Surrogate-model predictions

Formula, Space group, Case, Functional, Result
Cu2O, "Pn-3m, cubic", copper-site hafnium neighboring copper-site tantalum (Hf_{Cu}–Ta_{Cu}), ML-estimated HSE06, binding energy (positive if they attract) (Fermi level at mid-gap) -0.18 eV
θ-Al2O3, "C2/m, monoclinic", aluminum-site cadmium neighboring oxygen-site fluorine (Cd_{Al}–F_{O}), ML-HSE06, binding energy (positive if they attract) (Fermi level at the conduction band's bottom) 0.85 eV
beta-Ga2O3, "C2/m, monoclinic", gallium-site zirconium neighboring the copper interstitial (Zr_{Ga}–Cu_{i}), surrogate HSE06, binding energy (positive if they attract) (Zr_Ga(+1) + Cu_i(-1) → Zr_Ga–Cu_i(0)) 0.88 eV
B4 OZn, -, zinc-site scandium neighboring interstitial oxygen (Sc_{Zn}–O_{i}), surrogate HSE06, binding energy (positive if they attract) (Fermi level at mid-gap) 0.33 eV
diamond cubic Si, "Fd-3m, cubic", tellurium on a lattice site neighboring the sodium interstitial (Te_{Si}–Na_{i}), ML-predicted HSE06, binding energy (positive if they attract) (Te_Si(0) + Na_i(+1) → Te_Si–Na_i(+1)) 0.41 eV
rutile GeO2, P42/mnm, Cd on Ge's site next to Sb on Ge's site, estimated HSE06, binding energy (positive if they attract) (between neutral defects) 3.48 eV
polar orthorhombic HfO2, "Pca2_1, orthorhombic", hafnium-site silicon neighboring the nickel interstitial (Si_{Hf}–Ni_{i}), estimated HSE06, binding energy (positive if they attract) (Si_Hf(-2) + Ni_i(0) → Si_Hf–Ni_i(-2)) 1.39 eV
zinc blende CdTe, -, cadmium-site gallium neighboring cadmium-site titanium (Ga_{Cd}–Ti_{Cd}), estimated HSE06, binding energy (positive if they attract) (Ga_Cd(+1) + Ti_Cd(0) → Ga_Cd–Ti_Cd(+1)) 0.1 eV
HfO4Si, "I4_1/amd, tetragonal", hafnium-site barium neighboring silicon-site molybdenum (Ba_{Hf}–Mo_{Si}), surrogate HSE06, binding energy (positive if they attract) (Ba_Hf(0) + Mo_Si(+2) → Ba_Hf–Mo_Si(+2)) 0.31 eV
hexagonal La2O3, "P-3m1, trigonal", lanthanum-site beryllium neighboring lanthanum-site sodium (Be_{La}–Na_{La}), estimated HSE06, binding energy (positive if they attract) (between neutral defects) 0.87 eV
GaInO4Zn, "P2/m, monoclinic", "zinc-site barium neighboring the hydrogen interstitial (Ba_{Zn}–H_{i}), modeled as an ordered alloy", ML-HSE06, binding energy (positive if they attract) (Ba_Zn(+1) + H_i(+1) → Ba_Zn–H_i(+2)) 0.04 eV
fluorite CaF2, -, calcium-site zinc neighboring the potassium interstitial (Zn_{Ca}–K_{i}), ML-estimated HSE06, binding energy (positive if they attract) (between neutral defects) 2.08 eV
ZB AsGa, -, gallium-site beryllium neighboring the vanadium interstitial, ML-predicted HSE06, binding energy (positive if they attract) (Fermi level at mid-gap) 0.63 eV
beta-Si3N4, P63/m, Ta on Si's site next to Y on Si's site, ML-predicted HSE06, binding energy (positive if they attract) (Ta_Si(+1) + Y_Si(-1) → Ta_Si–Y_Si(0)) 0.76 eV
zinc blende GeSi, -, "germanium-site gallium neighboring silicon-site vanadium, modeled as an ordered alloy", ML-predicted HSE06, binding energy (positive if they attract) (Ga_Ge(-1) + vanadium_Si(0) → Ga_Ge–vanadium_Si(-1)) 0.15 eV
HfO4Zr, "Pc, monoclinic", "hafnium-site calcium neighboring hafnium-site iron (Ca_{Hf}–Fe_{Hf}), modeled as an ordered alloy", ML-predicted HSE06, binding energy (positive if they attract) (Ca_Hf(-2) + Fe_Hf(-3) → Ca_Hf–Fe_Hf(-5)) -0.76 eV